Estimated by a model fitted to DFT

With ML-r²SCAN+rVV10, we obtain for the face-centered cubic Au(110)/tetragonal AgAlS2(101) interface (remark: this method failed a lab check: work of separation) an ideal work of separation (W_sep) of 1.2 J m-2.
With ML-r²SCAN+rVV10, we obtain for the orthorhombic K2PtS2(001)/cubic K2SnCl6(100) interface an ideal work of separation (W_sep) of 0.4 J m-2.
Calculations on the Cu3Au-type VIr3(110)/B3 AlSb(110) interface with ML-r²SCAN+rVV10 (remark: this method failed a lab check: work of separation) yield an ideal work of separation (W_sep) of 3.2 J m-2.
With ML-r²SCAN+rVV10, we obtain for the rhombohedral YOF(0001)/rhombohedral Th3N4(0001) interface an ideal work of separation (W_sep) of 1.3 J m-2.
With ML-r²SCAN+rVV10, we obtain for the CuPd(110)/NiGe(111) (MnP type) interface (remark: this method has passed no lab check, and failed one on pairs that react) a separation work of 3.3 J m-2.
Calculations on Im-3m Mo(110) on I-42d CuGaS2(110) with ML-r²SCAN+rVV10 (remark: this method failed a lab check: work of separation) yield an ideal work of separation (W_sep) of 2.5 J m-2.
With ML-r²SCAN+rVV10, we obtain for the rhombohedral GaBO3(10-14)/orthorhombic GeS(100) interface an ideal work of separation (W_sep) of 0.5 J m-2.
Calculations on the orthorhombic Cu2GeTe3(010)/hexagonal Be(0001) interface with ML-r²SCAN+rVV10 yield an ideal work of separation (W_sep) of 1 J m-2.
Calculations on I4/mmm WSi2(110) on Pnma InSbS3(001) with ML-r²SCAN+rVV10 (remark: this method failed a lab check: work of separation) yield an ideal work of separation (W_sep) of 1 J m-2.
With ML-r²SCAN+rVV10, we obtain for the rhombohedral As(0001)/orthorhombic Cr3C2(001) interface an ideal work of separation (W_sep) of 2.2 J m-2.
Calculations on the face-centered cubic Th(111)/H-phase Ti2AlN(0001) interface with ML-r²SCAN+rVV10 yield an ideal work of separation (W_sep) of 3.2 J m-2.
With ML-r²SCAN+rVV10, we obtain for Fm-3m Pd(111) on F-43m ZnS(110) (remark: this method failed a lab check: work of separation) an ideal work of separation (W_sep) of 1.5 J m-2.
With ML-r²SCAN+rVV10, we obtain for C2/m Pt3Si(10-1) on Pm-3m CuAu3(110) an ideal work of separation (W_sep) of 2.8 J m-2.
With ML-r²SCAN+rVV10, we obtain for the cubic RbMnF3(100)/cubic perovskite RbGeI3(100) interface an ideal work of separation (W_sep) of 0.4 J m-2.
Calculations on Ba(110) on IrO2(100) (rutile structure) with ML-r²SCAN+rVV10 (remark: this method has passed no lab check, and failed one on pairs that react) yield a separation work of 3.5 J m-2.
With ML-r²SCAN+rVV10, we obtain for the hexagonal close-packed Os(0001)/hexagonal V2AlC(0001) interface an ideal work of separation (W_sep) of 6.4 J m-2.
With ML-r²SCAN+rVV10, we obtain for the cubic BaF2(111)/tetragonal FeGa3(111) interface an ideal work of separation (W_sep) of 0.6 J m-2.
Calculations on the cubic ZrN(100)/orthorhombic BaCl2(100) interface with ML-r²SCAN+rVV10 (remark: this method failed a lab check: work of separation) yield an ideal work of separation (W_sep) of 0.6 J m-2.
With ML-r²SCAN+rVV10, we obtain for the cubic LaNi2(111)/monoclinic In2Ge2O7(010) interface (remark: this method failed a lab check: work of separation) an ideal work of separation (W_sep) of 2.7 J m-2.
With ML-r²SCAN+rVV10, we obtain for the β-DyH2(110)/fluorite-type PtIn2(110) interface an ideal work of separation (W_sep) of 1.6 J m-2.
Calculations on P213 PtAl(110) on Pna21 BeSiN2(010) with ML-r²SCAN+rVV10 (remark: this method failed a lab check: work of separation) yield an ideal work of separation (W_sep) of 2.2 J m-2.
With ML-r²SCAN+rVV10, we obtain for the α-Tl(10-10)/cubic ScPt(110) interface an ideal work of separation (W_sep) of 1.4 J m-2.
Calculations on the pyrochlore Bi2Ir2O7(100)/bct In(110) interface with ML-r²SCAN+rVV10 yield an ideal work of separation (W_sep) of 2.2 J m-2.
With ML-r²SCAN+rVV10, we obtain for the ReO3-type ScF3(100)/cubic BeS(110) interface an ideal work of separation (W_sep) of 0.8 J m-2.
Calculations on Pbcn Mo2C(010) on Pnma TcP3(100) with ML-r²SCAN+rVV10 (remark: this method failed a lab check: work of separation) yield an ideal work of separation (W_sep) of 3.6 J m-2.
Calculations on the body-centered cubic Nb(110)/orthorhombic Ca2SnO4(101) interface with ML-r²SCAN+rVV10 (remark: this method failed a lab check: work of separation) yield an ideal work of separation (W_sep) of 2.2 J m-2.
Calculations on the monoclinic Pd7Se2(100)/orthorhombic Cu2GeTe3(121) interface with ML-r²SCAN+rVV10 yield an ideal work of separation (W_sep) of 1.7 J m-2.
With ML-r²SCAN+rVV10, we obtain for Pm-3m ScPt3(100) on Pm-3n Mo3Ge(100) an ideal work of separation (W_sep) of 4.1 J m-2.
Calculations on the face-centered cubic Pt(111)/tetragonal ZnGa2Se4(100) interface with ML-r²SCAN+rVV10 (remark: this method failed a lab check: work of separation) yield an ideal work of separation (W_sep) of 1.6 J m-2.
With ML-r²SCAN+rVV10, we obtain for the cubic TaN(100)/rhombohedral MoS2(0001) interface (remark: this method failed a lab check: work of separation) an ideal work of separation (W_sep) of 1.1 J m-2.
Calculations on the monoclinic TaAs2(20-1)/trigonal PtSe2(0001) interface with ML-r²SCAN+rVV10 yield an ideal work of separation (W_sep) of 0.5 J m-2.
With ML-r²SCAN+rVV10, we obtain for the hexagonal Hf(10-10)/hexagonal SrIn2P2(0001) interface (remark: this method failed a lab check: work of separation) an ideal work of separation (W_sep) of 2.7 J m-2.